crystal, space group, system, theory, remark, result
LaHoBi2O6, P21/c, -, ML-DFT-HSE06, -, electronic permittivity 4.92
NiSi(111) [Pnma]/MoSe2(0001) [P63/mmc], -, -, ML-r2SCAN+rVV10, this method failed a lab check, work of separation 0.88 J/m²
Sr2Fe7Co6Ni21, Pnma, -, ML-DFT-r2SCAN, -, resistivity at 300 K 11.3 μΩ cm
InSb(110) [F-43m]/ZrS3(001) [P21/m], -, -, ML-r2SCAN+rVV10, this method failed a lab check, work of separation 0.21 J/m²
non-crystalline 56.4SnO2-14.7Al2O3-20.9WO3-8In2O3 (mol%), -, -, ML-r2SCAN+rVV10, a learned potential made the glass, formation energy -2.14 eV/atom
C16H10CoN12, C2/m, -, ML-DFT-HSE06, -, estimated band gap 3.53 eV
Ni2Cu8Ga, C2/m, "neutral Cu vacancy, Cu-rich", ML-DFT-r2SCAN, -, formation energy 0.93 eV
tetragonal La2GaAl7, #115, -, ML-DFT-r2SCAN, without LO-TO splitting, highest zone-center phonon 363 cm-1
tetragonal LaCuOTe, #129, "La vacancy, under the most favorable growth conditions for the defect", ML-r2SCAN with HSE06 band edges, further charges may be stable, formation energy with Fermi level in mid gap -0.08 eV
cubic CdTe, #216, interstitial Au, "an ML model of the study of a defect (r2SCAN, against HSE06's band edges)", further charges may be stable, "defect's formation energy in mid-gap, under the growth that favours it 1.07 eV"
rhombohedral NaPO2NH, #148, "(10-14) slab, from the bulk band edges", ML-DFT-r2SCAN, -, ionization potential 6.82 eV
triclinic Co2RhBi4, #1, -, ML-DFT-r2SCAN, -, formation energy 0.08 eV/atom
monoclinic PbRa4O5, #12, "neutral O vacancy, at the O-rich extreme", ML-DFT-r2SCAN, -, formation energy 4.59 eV
Cd(0001) contact to monolayer BiOI, -, -, ML-r2SCAN+rVV10, -, unrelaxed work of separation 0.34 J/m²
tetragonal MnNiAl2, #139, (001) slab, ML-DFT-r2SCAN, -, surface energy 2.03 J/m2
film of Cr(110) on O-ended delafossite-type PdCoO2(0001), -, -, ML-r2SCAN+rVV10, this method failed a lab check, work of separation 4.27 J/m²